La$_{3}$Rh$_{5}$O$_{12}$ (Ia$\bar{3}$d, No. 230), at 300 K by ML-r²SCAN => lattice thermal conductivity κ$_{L}$ for 100 nm grains 4.18 W/(m·K)
LaCa$_{2}$VN$_{4}$ (Pmn2$_{1}$, No. 31), at 300 K by ML-r²SCAN => lattice thermal conductivity κ$_{L}$ for 100 nm grains 3.52 W/(m·K)
CaTl$_{2}$Te$_{4}$ (R$\bar{3}$m, No. 166), at 300 K by ML-r²SCAN+rVV10 => lattice thermal conductivity κ$_{L}$ for 100 nm grains 1.16 W/(m·K)
In$_{2}$LaCoO$_{6}$ (R3, No. 146), at 300 K by ML-r²SCAN+U => lattice thermal conductivity κ$_{L}$ for 100 nm grains 3.37 W/(m·K)
Cd$_{2}$MnSe$_{3}$ (Cc, No. 9), at 300 K by ML-r²SCAN => lattice thermal conductivity κ$_{L}$ for 100 nm grains 2.03 W/(m·K)
AgIn3As2Se2 (P-4m2), at 300 K by ML-r²SCAN => lattice thermal conductivity κ$_{L}$ for 100 nm grains 1.21 W/(m·K)
SrAs$_{2}$O$_{4}$ (P2$_{1}$/c, No. 14), at 300 K by ML-r²SCAN => lattice thermal conductivity κ$_{L}$ for 100 nm grains 1.74 W/(m·K)
C4H18Cl2CuN10O2 (P-1), at 300 K by ML-r²SCAN+rVV10 => lattice thermal conductivity κ$_{L}$ for 100 nm grains 1.48 W/(m·K)
Cu$_{2}$GaAlSe$_{4}$ (Imm2, No. 44), at 300 K by ML-r²SCAN => lattice thermal conductivity κ$_{L}$ for 100 nm grains 2.91 W/(m·K)
Nb$_{4}$ZnNiO$_{12}$ (Pbcn, No. 60), at 300 K by ML-r²SCAN+U => lattice thermal conductivity κ$_{L}$ for 100 nm grains 3.00 W/(m·K)
RuO$_{2}$F (C2/m, No. 12), at 300 K by ML-r²SCAN+rVV10 => lattice thermal conductivity κ$_{L}$ for 100 nm grains 10.7 W/(m·K)
Ta$_{2}$O$_{3}$ (P4$_{1}$2$_{1}$2, No. 92), at 300 K by ML-r²SCAN => lattice thermal conductivity κ$_{L}$ for 100 nm grains 7.7 W/(m·K)
Y2In2Te5 (P-3m1), at 300 K by ML-r²SCAN+rVV10 => lattice thermal conductivity κ$_{L}$ for 100 nm grains 1.52 W/(m·K)
ordered Mg$_{0.8}$Cd$_{0.2}$Po (I$\bar{4}$m2, No. 119), at 300 K by ML-r²SCAN => lattice thermal conductivity κ$_{L}$ for 100 nm grains 1.74 W/(m·K)
MnCu$_{7}$Ni$_{8}$O$_{16}$ (P1, No. 1), at 300 K by ML-r²SCAN => lattice thermal conductivity κ$_{L}$ for 100 nm grains 5.5 W/(m·K)
Hg2Pb3Se2S3 (Pmm2), at 300 K by ML-r²SCAN => lattice thermal conductivity κ$_{L}$ for 100 nm grains 0.54 W/(m·K)
Ca$_{2}$V$_{3}$O$_{8}$ (P6$_{3}$, No. 173), at 300 K by ML-r²SCAN+U => lattice thermal conductivity κ$_{L}$ for 100 nm grains 2.29 W/(m·K)
Ca10(AsO4)6S (P-3), at 300 K by ML-r²SCAN => lattice thermal conductivity κ$_{L}$ for 100 nm grains 1.23 W/(m·K)
K$_{2}$V$_{3}$O$_{8}$ (C2/m, No. 12), at 300 K by ML-r²SCAN+U => lattice thermal conductivity κ$_{L}$ for 100 nm grains 1.35 W/(m·K)
Y2MnSbO6 (P21/c), at 300 K by ML-r²SCAN+U => lattice thermal conductivity κ$_{L}$ for 100 nm grains 2.63 W/(m·K)
NaBi2US6 (R3), at 300 K by ML-r²SCAN => lattice thermal conductivity κ$_{L}$ for 100 nm grains 0.85 W/(m·K)
Sr$_{2}$Ca$_{2}$Sb$_{2}$O (I4/mmm, No. 139), at 300 K by ML-r²SCAN+rVV10 => lattice thermal conductivity κ$_{L}$ for 100 nm grains 2.90 W/(m·K)
ordered Na$_{0.5}$Li$_{3.5}$O$_{3}$ (C2, No. 5), at 300 K by ML-r²SCAN+U => lattice thermal conductivity κ$_{L}$ for 100 nm grains 3.34 W/(m·K)
Sr$_{2}$Zn(SO$_{4}$)$_{2}$(TeO$_{3}$)$_{2}$ (P$\bar{1}$, No. 2), at 300 K by ML-r²SCAN+U => lattice thermal conductivity κ$_{L}$ for 100 nm grains 1.03 W/(m·K)